Estimated by a model fitted to DFT

Al<sub>2</sub>SiO<sub>5</sub>(001) (andalusite type)/Al(111) interface / ML-predicted r²SCAN+rVV10 (remark: this method failed a lab check: a work of adhesion's change between two substrates) / work of separation (WoS): 0.83 J/m^2
hexagonal SrPd<sub>5</sub>(11-21)/orthorhombic Ti<sub>3</sub>B<sub>4</sub>(001) / ML-predicted r²SCAN+rVV10 / work of interfacial separation: 3.95 J/m^2
C2/m Ti8Se3(001) on Pm-3m KMgF3(110) / ML-predicted r²SCAN+rVV10 (remark: this method failed a lab check: work of separation) / work of interfacial separation: 0.86 J/m^2
cubic CoSi(110)/cubic Si(110) / ML-predicted r²SCAN+rVV10 (remark: this method failed a lab check: work of separation) / work of interfacial separation: 2.44 J/m^2
anti-K2NiF4-type Ca<sub>4</sub>Bi<sub>2</sub>O(001)/tetragonal NiF<sub>2</sub>(100) / ML-predicted r²SCAN+rVV10 / work of interfacial separation: 1.02 J/m^2
P63/mmc V2AlC(0001) on P63/mcm Hf5Si3(10-10) / ML-predicted r²SCAN+rVV10 / work of interfacial separation: 4.83 J/m^2
Cmcm SrSn(001) on P42/mnm IrO2(110) / ML-predicted r²SCAN+rVV10 / work of interfacial separation: 2.6 J/m^2
tetragonal BaNb<sub>4</sub>O<sub>6</sub>(100)/tetragonal Pt<sub>2</sub>Si(112) / ML-predicted r²SCAN+rVV10 / work of interfacial separation: 2.98 J/m^2
orthorhombic Ir<sub>2</sub>Si(100)/tetragonal Sr<sub>3</sub>Ti<sub>2</sub>O<sub>7</sub>(001) / ML-predicted r²SCAN+rVV10 (remark: this method failed a lab check: work of separation) / work of interfacial separation: 1.66 J/m^2
D0a Cu<sub>3</sub>Al(100)/hexagonal FeSn(0001) / ML-predicted r²SCAN+rVV10 / work of interfacial separation: 3.39 J/m^2
cubic LaNi<sub>2</sub>(111)/cubic YIr<sub>2</sub>(111) / ML-predicted r²SCAN+rVV10 / work of interfacial separation: 4.33 J/m^2
Pnma SrNbO3(010) on I-4 ZnAl2Se4(001) / ML-predicted r²SCAN+rVV10 (remark: this method failed a lab check: work of separation) / work of interfacial separation: 1.44 J/m^2